{"compound": "OsO2 on GaN(000-1)", "method": "ML-r2SCAN with HSE06 band edges", "remark": "this method failed a lab check", "electron injection barrier [eV]": 1.49}
{"compound": "Hf5Ge3 on Ge(110)", "method": "ML-r2SCAN with HSE06 band edges", "remark": "this method failed a lab check", "electron injection barrier [eV]": 0.52}
{"compound": "ScAg4 on Si(110)", "method": "ML-r2SCAN with HSE06 band edges", "remark": "this method failed a lab check", "electron injection barrier [eV]": 0.38}
{"compound": "NbPd3 on Ga2AsP(110)", "method": "ML-r2SCAN with HSE06 band edges", "remark": "this method failed a lab check", "electron injection barrier [eV]": 1.04}
{"compound": "MgPd on InGaP2(110)", "method": "ML-r2SCAN with HSE06 band edges", "remark": "this method failed a lab check", "electron injection barrier [eV]": 0.82}
{"compound": "AuGa2 on Ge(110)", "method": "ML-r2SCAN with HSE06 band edges", "remark": "this method failed a lab check", "electron injection barrier [eV]": 0.69}
{"compound": "LaH2 on O-terminated diamond(111)", "method": "ML-r2SCAN with HSE06 band edges", "remark": "this method failed a lab check", "electron injection barrier [eV]": 4.05}
{"compound": "AuCu on ZnO(10-10)", "method": "ML-r2SCAN with HSE06 band edges", "remark": "this method failed a lab check", "electron injection barrier [eV]": 0.38}